# Neural-network predictions for possibly hypothetical materials (not simulated directly)

CdInSbTe (space group R3m), Cu in an interstitial position, growth conditions most conducive to defect formation | ML-r²SCAN+rVV10 with HSE06 band edges (remark: further charges may be stable) | energy of defect formation with the Fermi level at the gap centre: 0.96 eV
Ge(SeO3)2 (space group P21/c), Ag in an interstitial position, growth conditions most conducive to defect formation | ML-r²SCAN with HSE06 band edges (remark: further charges may be stable) | energy of defect formation with the Fermi level at the gap centre: 1.98 eV
Au3NbTe4 (space group P-43m), W-for-Nb substitution, growth conditions most conducive to defect formation | ML-r²SCAN+rVV10 with HSE06 band edges (remark: further charges may be stable) | energy of defect formation with the Fermi level at the gap centre: 1.56 eV
CaCd3As16S21 (space group Pmmm), Cd self-interstitial, growth conditions most conducive to defect formation | ML-r²SCAN with HSE06 band edges (remark: further charges may be stable) | energy of defect formation with the Fermi level at the gap centre: 1.72 eV
Sc2Te3 (space group Fddd), vanadium in an interstitial position | an ML model of the study of a defect (r²SCAN+rVV10, against HSE06's band edges) (remark: further charges may be stable) | defect formation energy E_f (EF at midgap, most favorable chemical potentials): 0.75 eV
CsBi5S8 (space group C2/m), interstitial Cs, in the growth that favours it most | ML-r²SCAN+rVV10 with HSE06 band edges (remark: further charges may be stable) | energy of defect formation with the Fermi level at the gap centre: 1.65 eV
Ag6Sb6AsP3S16 (space group P1), Al in an interstitial position, growth conditions most conducive to defect formation | ML-r²SCAN with HSE06 band edges (remark: further charges may be stable) | energy of defect formation with the Fermi level at the gap centre: 2.77 eV
ordered Mg0.75Zn0.25O (space group P4/mmm), Rh-for-Zn substitution, growth conditions most conducive to defect formation | ML-r²SCAN with HSE06 band edges (remark: further charges may be stable) | energy of defect formation with the Fermi level at the gap centre: 0.54 eV
AgTmTe2 (space group I-42d), Tm-on-Te antisite defect, growth conditions most conducive to defect formation | ML-r²SCAN with HSE06 band edges (remark: further charges may be stable) | energy of defect formation with the Fermi level at the gap centre: 4.45 eV
Sr2ZnN2 (space group I4/mmm), Ti-for-Zn substitution, growth conditions most conducive to defect formation | ML-r²SCAN with HSE06 band edges (remark: further charges may be stable) | energy of defect formation with the Fermi level at the gap centre: 1.78 eV
AlGa2As3 (space group Cc), interstitial Ga, in the growth that favours it most | ML-r²SCAN+rVV10 with HSE06 band edges (remark: further charges may be stable) | energy of defect formation with the Fermi level at the gap centre: 2.87 eV
Sr3Ga4AgHg2S13 (space group I-42m), S monovacancy, growth conditions most conducive to defect formation | ML-r²SCAN with HSE06 band edges (remark: further charges may be stable) | energy of defect formation with the Fermi level at the gap centre: 0.46 eV